Estimates for ideal, clean interfaces

cubic TaN(100) grown on Ta2Ni(101); surrogate r2SCAN+rVV10; interfacial work of separation 4.19 J/m²
Zr(0001) on Zr-ended CaZrO3(010) (orthorhombic perovskite structure); surrogate r2SCAN+rVV10 (remark: this method failed a lab check: a work of adhesion's change between two substrates); interfacial work of separation 2.13 J/m²
FePd(101) grown on LuMg(111); surrogate r2SCAN+rVV10; interfacial work of separation 3.47 J/m²
Zr2InN(0001) grown on RbN3(001); surrogate r2SCAN+rVV10 (remark: this method failed a lab check: work of separation); interfacial work of separation 2.38 J/m²
MnPt(101) grown on SrMg2Bi2(0001); surrogate r2SCAN+rVV10 (remark: this method failed a lab check: work of separation); interfacial work of separation 1.56 J/m²
Al(110) grown on V3B4(001); surrogate r2SCAN+rVV10; interfacial work of separation 3.89 J/m²
Ru(0001) grown on CaTi2O4(001); surrogate r2SCAN+rVV10; interfacial work of separation 2.74 J/m²
MgS(100) grown on Si2CN4(100); surrogate r2SCAN+rVV10; interfacial work of separation 0.69 J/m²
I4/mmm CsAuCl3(112) on Pm-3m LaAlO3(110); surrogate r2SCAN+rVV10; interfacial work of separation 0.61 J/m²
monoclinic HfO2(10-1) grown on TlI(010); surrogate r2SCAN+rVV10; interfacial work of separation 0.53 J/m²
Ta2C(0001) grown on ErMg(100); surrogate r2SCAN+rVV10; interfacial work of separation 3.14 J/m²
Hf5Si3(10-10) grown on Hf5Al3N(10-10); surrogate r2SCAN+rVV10; interfacial work of separation 4.51 J/m²
TaRu(110) grown on TiAl3(112); surrogate r2SCAN+rVV10; interfacial work of separation 4.17 J/m²
SrSn2As2(0001) grown on Hf2N2S(0001); surrogate r2SCAN+rVV10 (remark: this method failed a lab check: work of separation); interfacial work of separation 0.45 J/m²
Ti5Al2C3(0001) grown on ScGe(111); surrogate r2SCAN+rVV10; interfacial work of separation 3.23 J/m²
Fm-3m Rb2Se(111) on R-3m Sb2Te3(0001); surrogate r2SCAN+rVV10; interfacial work of separation 0.2 J/m²
RbTmS2(0001) grown on LuVO4(100); surrogate r2SCAN+rVV10; interfacial work of separation 0.3 J/m²
NdZn(100) grown on HfH2(112); surrogate r2SCAN+rVV10; interfacial work of separation 2.25 J/m²
PdAs2(100) grown on Al(110); surrogate r2SCAN+rVV10; interfacial work of separation 1.7 J/m²
Nb4N5(001) grown on KBr(110); surrogate r2SCAN+rVV10 (remark: this method failed a lab check: work of separation); interfacial work of separation 0.6 J/m²
LuRh2(110) grown on Ta3Al2C(110); surrogate r2SCAN+rVV10; interfacial work of separation 5.41 J/m²
YbIn(111) grown on Ti3O(0001); surrogate r2SCAN+rVV10; interfacial work of separation 2.86 J/m²
CaF2(110) grown on SnTe(110); surrogate r2SCAN+rVV10; interfacial work of separation 0.34 J/m²
Pb(111)/anti-CdI2-type Nb2C(01−11); surrogate r2SCAN+rVV10 (remark: this method has passed no lab check, and failed one on pairs that react); interfacial work of separation 1.9 J/m²